Q: What does ML-r2SCAN give for a-AlSrON (30.4 at.% Al, 17.1 at.% Sr, 32 at.% O and 20.5 at.% N) (remark: a learned potential made the glass)?
A: The static relative permittivity is 12.

Q: What does ML-r2SCAN give for amorphous silicon magnesium phosphorus oxide (Mg/(Si+Mg+P) = 0.3, P/(Si+Mg+P) = 0.03) (remark: a learned potential made the glass)?
A: The static relative permittivity is 5.5.

Q: What does ML-r2SCAN give for amorphous silicon zirconium boron magnesium oxide (Zr/(Si+Zr+B+Mg) = 0.37, B/(Si+Zr+B+Mg) = 0.19, Mg/(Si+Zr+B+Mg) = 0.06) (remark: a learned potential made the glass)?
A: The static relative permittivity is 9.

Q: What does ML-r2SCAN give for amorphous niobium hafnium zirconium tantalum oxide (Hf/(Nb+Hf+Zr+Ta) = 0.23, Zr/(Nb+Hf+Zr+Ta) = 0.22, Ta/(Nb+Hf+Zr+Ta) = 0.15) (remark: a learned potential made the glass)?
A: The static relative permittivity is 21.